# Predictions of a model fitted to DFT for known or invented materials

BaTh2HgP4O16 (Cm) was studied in ML-r2SCAN, where its formation energy equals -2.87 eV per atom.
Within ML-r²SCAN+rVV10, Ca3La8HfBi4CN3 (P21/c) is found to have a shear modulus of 38.6 GPa.
Co2 Mg1 O6 Si1 (R3) was studied in ML-r2SCAN, where its static dielectric constant equals 10.8.
BaNb2V2O11 (R-3m) was studied in ML-HSE06, where its estimated band gap equals 3.61 eV.
tin in molybdenum at 650 K was studied in ML-r2SCAN, where its free energy of segregation to grain boundaries equals -0.92 eV.
Sc2MnGe2 (C2/m) was studied in ML-r²SCAN, quasi-harmonic to first order, where its mean linear thermal expansion at 300 K by r2SCAN equals 11.6 10⁻⁶/K.
Within an ML model of a dielectric-dependent hybrid+SOC, the BaSnO3/LaYO3 interface, coherently strained to (001)-oriented BaZr0.75Ti0.25O3 (remark: this method failed a lab check) is found to have a hole barrier from the first layer into the second of -0.43 eV.
Within ML-r2SCAN, amorphous HfSiO4 with a Cu3Ta metal gate (remark: a learned potential made the glass) is found to have a unrelaxed work of separation of 0.82 J/m².
non-crystalline In66H34 (2.268 g/cc) was studied in ML-r²SCAN+rVV10 (remark: a learned potential made the glass), where its Young's modulus equals 63 GPa.
Within ML-r²SCAN, quasi-harmonic to first order, B8 Hf1 Mn3 (P6/mmm) is found to have a mean linear thermal expansion at 300 K by r2SCAN of 6.5 10⁻⁶/K.
Ce1 S6 Y3 (P21/m) was studied in ML-r2SCAN, where its mean linear thermal expansion at 300 K equals 10.4 ppm/K.
the β-AlInxGa1−xO3 (x = 0.25)/β-AlGaO3 interface, coherently strained to (−201)-oriented β-Al1.25In0.25Ga0.5O3 was studied in an ML model of a dielectric-dependent hybrid+SOC (remark: this method failed a lab check), where its electron barrier from the first layer into the second equals 0.22 eV.
the In0.0625Al0.1875Ga0.75As0.1875Sb0.8125/AlAs1−xSbx (x = 0.875) interface, coherently strained to (001)-oriented MgSe0.3125Te0.6875 was studied in ML-HSE06+SOC (remark: this method failed a lab check), where its electron barrier from the first layer into the second equals 0.54 eV.
Within ML-r²SCAN and r²SCAN+rVV10, Ge1 S2 (P63mc) is found to have a static dielectric constant of 16.2.
Within ML-RPBE, the (010) surface plane of Al4 Ba3 Zn1 (Pmmn) is found to have an adsorption energy of N by RPBE of -0.62 eV.
The (10-10) surface of NiIn4C2 (P-3) was studied in ML-r²SCAN+rVV10, where its surface energy equals 0.81 J/m².
Within ML-r2SCAN, H2 Ir2 Rh1 Y1 (Cmmm) is found to have a shear modulus of 93 GPa.
Within ML-r2SCAN, Bi2 Ge3 O8 Te1 (C2/m) is found to have a mean lattice thermal conductivity with one isotope of each element at 300 K by the Boltzmann equation in r2SCAN of 1.54 W/(m K).
BP(100) [F-43m]/SnO2(100) [P42/mnm] was studied in ML-r²SCAN+rVV10 with HSE06 band edges, where its valence offset (film less substrate) equals 2.87 eV.
Ga4 Mg6 S9 Se3 (C2) (temperature: 300) was studied in ML-r2SCAN, where its mean lattice thermal conductivity with one isotope of each element at 300 K by the Boltzmann equation in r2SCAN equals 7.8 W/(m K).
Within ML-r2SCAN, amorphous Al2O3 with an Os3Ir metal gate (remark: a learned potential made the glass; this method failed a lab check) is found to have an effective work function of 4.70 eV.
ZnF2(101) [P42/mnm] grown on Cs2SnCl6(100) [Fm-3m] was studied in ML-r²SCAN+rVV10 (remark: this method failed a lab check), where its work of separation equals 0.26 J/m².
Within ML-r2SCAN, Sb2Ge2O7 (C2/m) is found to have an estimated band gap of 2.51 eV.
Within ML-HSE06, the (100) surface plane of O1 S1 Ti1 (P213) (from the bulk band edges) is found to have an ionization potential of 6.84 eV.